Estimated by a model fitted to DFT

Sm₂O₂S(0001) [P3̄m1] on a BaAl₂O₄(0001) [P6₃22] substrate was studied in ML-r2SCAN+rVV10, where its work of separation equals 1.58 J/m².

LaZn₅(101̄0) [P6/mmm] on an InGaN₂(100) [Pmc2₁] [wurtzite (11-20)] substrate was studied in ML-r2SCAN+rVV10 (remark: this method failed a lab check: work of separation), where its work of separation equals 2.42 J/m².

Na₃OCl(100) [Pm3̄m] on an AgGaSe₂(101) [I4̄2d] substrate was studied in ML-r2SCAN+rVV10, where its work of separation equals 0.65 J/m².

Within ML-r2SCAN+rVV10, Pt(111) [Fm3̄m] on a MgO₂H₂(0001) [P3̄m1] substrate (remark: this method failed a lab check: work of separation) is found to have a work of separation of 0.53 J/m².